{"compound": "diamond(001) contacted by Zr2Cu", "method": "ML-r2SCAN with HSE06 band edges", "remark": "this method failed a lab check", "E_c − E_F at the interface [eV]": 4.05}
{"compound": "triclinic SrLa2O4", "space_group": "P1", "method": "ML-HSEsol", "predicted band gap [eV]": 4.79}
{"compound": "monoclinic Sn2BiSc3S8", "space_group": "C2/m", "system": "(0 0 1) surface plane", "method": "ML-DFT-r2SCAN", "ionization energy [eV]": 5.07}
{"compound": "rhombohedral Sr18Zn6Hg2Pd4Rh3", "space_group": "R3m", "method": "ML-DFT-r2SCAN", "ΔE_f [eV atom⁻¹]": -0.37}
{"compound": "monoclinic LaNiAl11", "space_group": "C2/m", "method": "ML-DFT-r2SCAN", "predicted band gap [eV]": 0.00}
{"compound": "monoclinic GaSnTaO6", "space_group": "P2_1/c", "method": "ML-r2SCAN+rVV10", "ΔE_f [eV atom⁻¹]": -2.47}
{"compound": "monoclinic GeH3Cl", "space_group": "P2_1/c", "method": "ML-r2SCAN+rVV10", "m_h* [mₑ]": 2.65}
{"compound": "BaBe4TiO7", "space_group": "F-43m", "system": "neutral O vacancy, O-rich", "method": "ML-DFT-r2SCAN", "ΔE_f [eV]": 6.93}
{"compound": "orthorhombic AlBO4", "space_group": "Cmmm", "method": "ML-DFT-r2SCAN", "ΔE_f [eV atom⁻¹]": -2.35}
{"compound": "Ba(110) on CaF2(110) (fluorite structure)", "method": "ML-r2SCAN+rVV10 with HSE06 band edges", "E_c − E_F at the interface [eV]": 1.69}
{"compound": "Ca4As2O(103)/ScAl3N4(010) [wurtzite (11-20)] stack", "method": "ML-r2SCAN+rVV10", "remark": "this method failed a lab check", "work of separation per unit area [J m⁻²]": 1.16}
{"compound": "rhombohedral Hf6Nb14Zn6C13", "space_group": "R-3m", "method": "ML-DFT-r2SCAN", "rigidity modulus [GPa]": 118}